crystal	space group	method	remark	result
PdCoO₂/ZnO(000-1) Schottky contact	-	ML-r2SCAN	-	interfacial energy -0.07 J m-2
amorphous Si0.7Y0.3O1.13N0.48 on GaP	-	ML-r²SCAN with hybrid band edges	a learned potential made the glass; this method failed a lab check	conduction band discontinuity (Si₀.₇Y₀.₃O₁.₁₃N₀.₄₈ relative to GaP) 2.14 eV
As₃Ta₂O₁₀	P-1	ML-r2SCAN	-	ΔE_f -2.09 eV atom⁻¹
Sb(TeO₃)F	P2₁/m	ML-r²SCAN+rVV10	-	predicted E_g 3.47 eV